Rough figures, taken from calculations and perturbed at random.

Approximate PBE0 | a nearest-neighbor C<sub>O</sub>–Cu<sub>i</sub> pair in corundum (Al<sub>2</sub>O<sub>3</sub>) (remark: C_O–Cu_i(+7) may not be converged; C_O–Cu_i(+5) can rearrange into a lower defect; C_O–Cu_i(+5) may not be converged; the host may rearrange around C_O–Cu_i(+5); the host may rearrange around C_O–Cu_i(+7); a level of C_O–Cu_i may be missing) | transition level above valence band (+7/+5) | about 1.3 eV
Entry for the (10-13) ruthenium grain boundary containing an interstitial oxygen impurity in cavity 1: approximate r2SCAN (VASP, on a learned potential's structure, cutoff ev: 450, mesh ang: 32, semicore: True) segregation energy per defect = -1.1 eV.
The approximate r2SCAN+rVV10 with HSE06 band edges prediction for the conduction offset (film less substrate) of the SiO<sub>2</sub> (101) (P4<sub>1</sub>2<sub>1</sub>2)/tetragonal AgAlS<sub>2</sub> (110) interface is 1.36 eV.
Modelling a nearest-neighbor Sc<sub>Ga</sub>–H<sub>i</sub> pair in wurtzite GaN (P6<sub>3</sub>mc, No. 186) with approximate DFT (r2SCAN), one finds that the metastable transition level above valence band (0/-1) is 0.80 eV.
In this work, the activation energy of diffusion for vacancy-assisted diffusion of substitutional Ti on Ta sites in bcc Ta at the approximate DFT (r2SCAN) level is about 3.90 eV.
